Estimated by a model fitted to DFT

crystal & method & remark & work of separation [J/m^2] \\
\hline
cubic CdSe(110) on top of CaMg$_2$N$_2$(0001) & ML-estimated r2SCAN+rVV10 & - & 0.65 \\
P63/mmc Pt2B(0001) on Pna21 ZnSiN2(120) & ML-estimated r2SCAN+rVV10 & this method failed a lab check: work of separation & 2.81 \\
FeAl$_6$(111) on top of PtTe$_2$(0001) & ML-estimated r2SCAN+rVV10 & - & 0.88 \\
TiIr$_3$(110) on top of CaZrO$_3$(100) & ML-estimated r2SCAN+rVV10 & this method failed a lab check: work of separation & 2.6 \\
Cs$_2$TeCl$_6$(110) on top of ScNiSb(110) & ML-estimated r2SCAN+rVV10 & - & 1.46 \\
Fm-3m LaBi(100) on P4/mmm NbIr(101) & ML-estimated r2SCAN+rVV10 & - & 2.23 \\
P6/mmm CoSn(10-10) on R-3m KYS2(0001) & ML-estimated r2SCAN+rVV10 & this method failed a lab check: work of separation & 0.29 \\
YCu$_5$(0001) on top of WSi$_2$(110) & ML-estimated r2SCAN+rVV10 & - & 3.56 \\
Ti$_3$Al(10$\bar{1}$0) on top of Rh(100) & ML-estimated r2SCAN+rVV10 & - & 5.89 \\
TiTe$_2$(0001) on top of HoRh(111) & ML-estimated r2SCAN+rVV10 & - & 1.6 \\
Pm-3m AuZn(111) on Pmn21 Cu3PSe4(010) & ML-estimated r2SCAN+rVV10 & this method failed a lab check: work of separation & 1.04 \\
Im-3m Nb(110) on R-3m Cs2O(10-14) & ML-estimated r2SCAN+rVV10 & this method failed a lab check: work of separation & 1.42 \\